We used a machine-learned model to estimate what the named method would give for every value below; these are not calculations or measurements. Some random noise has been added.

Going by estimated r²SCAN, the energy of segregation (dopant at the optimal interface site minus dopant in the semiconductor) for an interface between RhSi and Si (110) containing the As_Si substitutional defect (remark: an idealized interface) should be about -0.68 eV.
Our estimated r²SCAN estimate of the interface segregation energy (lowest-energy interface site minus semiconductor bulk site) for Sb occupying one Si site at an interface site in the a-La2O3/Si (001) stack (remark: an idealized interface; a learned potential made the glass) is -0.44 eV.
For a system consisting of the P-on-Si substitution placed at the Re (hcp)-on-SiGe (110) interface (remark: an idealized interface), the estimated r²SCAN best-site segregation energy is -1.33 eV.
The energy of segregation (dopant at the optimal interface site minus dopant in the semiconductor) for one In atom in place of a host Si atom sitting between the Cr film and the SiGe (110) surface (remark: an idealized interface), according to estimated r²SCAN, is -0.82 eV.
At the estimated HSE level, the binding energy of the complex (neutral defects, > 0 is attractive) for interstitial H next to interstitial S in MgO (Fm-3m) is 4.5 eV.
The value we adopt for the estimated r²SCAN segregation energy (dopant energy at the best interface site minus that inside the semiconductor) of substitutional N where Mo (bcc) meets Si (110) (remark: an idealized interface) is -2.2 eV.
Here the segregation energy for substitutional Sb at the junction of Li (bcc) and Si (001) (remark: an idealized interface) is given by estimated r²SCAN as -3.2 eV.
